Machine-learning estimates, not calculations

a film of perovskite lanthanum lutetium oxide (001) on orthorhombic barium zinc fluoride (010) was studied in estimated r²SCAN+rVV10, where its separation work equals 1.05 J/m2.
Ag(001) on Ti5Si3(10−10) (Mn5Si3 structure) was studied in estimated r²SCAN+rVV10 (remark: this method has passed no lab check, and failed one on pairs that react), where its ideal work of separation (W$_{sep}$) equals 2.46 J/m2.
a film of tetragonal cobalt distannide (110) on tantalum nitride (10$\bar{1}$0) [P$\bar{6}$2m] was studied in estimated r²SCAN+rVV10, where its separation work equals 2.4 J/m2.
a film of fcc cobalt(100) on cubic Co$_{2}$MnGa(111) was studied in estimated r²SCAN+rVV10, where its separation work equals 4.94 J/m2.
Within estimated r²SCAN+rVV10, a film of cubic erbium antimonide (100) on cubic ruthenium aluminide (111) is found to have a separation work of 2.93 J/m2.
a film of cubic aluminum arsenide (111)A on tetragonal lanthanum oxytelluride (101) was studied in estimated r²SCAN+rVV10, where its separation work equals 1.01 J/m2.
a film of antifluorite diiridium phosphide (110) on cubic scandium trialuminide (110) was studied in estimated r²SCAN+rVV10, where its separation work equals 4.29 J/m2.
a film of Heusler Co$_{2}$MnGe(110) on cubic cesium hexachlorostannate (110) was studied in estimated r²SCAN+rVV10 (remark: this method failed a lab check: work of separation), where its separation work equals 0.96 J/m2.
a film of tetragonal tin(110) on hexagonal aluminum diboride (0001) was studied in estimated r²SCAN+rVV10, where its separation work equals 1.34 J/m2.
Within estimated r²SCAN+rVV10, P63mc AlN(11-20) on Pnma BaBr2(001) is found to have a separation work of 0.55 J/m2.
Fm-3m PbSe(110) on Pnnm In4Te3(010) was studied in estimated r²SCAN+rVV10, where its separation work equals 0.45 J/m2.
a film of cubic strontium fluoride (110) on cubic MgRh$_{2}$O$_{4}$(110) was studied in estimated r²SCAN+rVV10, where its separation work equals 1.22 J/m2.